Within ML-DFT (r2SCAN), BaLaAg3 [Cccm] is found to have a shear modulus μ of 12.4 GPa.